Machine-learning estimates, not calculations

* monoclinic HfO2 (P21/c), Ag on Hf's site next to Si on Hf's site: ML-HSE binding energy (positive if they attract) (Ag_Hf(-2) + Si_Hf(0) → Ag_Hf–Si_Hf(-2)) 1.08 eV
* 4H-SiC (P63mc), nearest-neighbor H_i–N_Si pair: surrogate HSE binding energy (positive if they attract) (Fermi level at the conduction band's bottom) 0.84 eV